Estimates, from a fitted model

Columns: ML-estimated band gap energy [eV]; ML-estimated shear modulus [GPa]; ML-estimated thermal conductivity k [W/(m K)]
Cs2BaTe2 (space group Ibam) 3.50 6.3 0.85
Sr2.25Zn0.75SbN 1.12 31 1.77
Ag2In2S0.25Se0.75O3 1.48 32 1.18
Ga0.54Ge1.46Li0.1N3Zn0.9 3.19 100 14.6
Ag2GaScSe4 1.78 15 0.51
Ag6PSe5Cl 1.59 11 0.226
Ta6VSb3O25 3.47 69 2.63
K3Ce0.06Y0.94P2O8 7.54 31 1.89
Cs2In3CuSe6 1.66 12 0.61
Rb0.4K1.6SbCl6 1.86 6.1 0.70
Ta2SmBO8 4.43 72 2.28
Lu(GaSe2)3 2.23 21 0.91
Sm2Mn3S6 1.83 35 1.40
NiS1.5Se0.5 0.34 51 4.15
Sr6BiB3O12 3.56 34 1.19
Sn0.9Ga0.1O2 3.92 100 33.0
CsYb3Mg2O7 3.98 59 3.01
K9Tl13Se24 1.47 11 0.52
Ga2S0.9Te2.1 1.50 19 1.65
Se0.25S0.75 2.26 6.9 2.02
Zn(BH4)2 6.80 6.7 2.82
Co3PbSSe3 0.59 28 1.35
CdIn4P4S 1.40 29 8.0
Nb0.97V0.03NO 2.04 120 7.6
CsGe0.8Pb0.2Br3 2.28 7.6 0.380
FeBr1.3I0.7 4.41 10 1.45
Zn5.88Cd0.12S5Cl2 2.82 23 1.88
SrCdGeSe4 2.45 18 0.80
Sr2BiAsO6 (space group Cmc21) 3.41 29 1.32
ordered CsTe0.5S1.5 2.40 6.9 0.59
LiTb2CuO4 3.32 47 3.01
Na2TiSeO6 3.26 45 2.30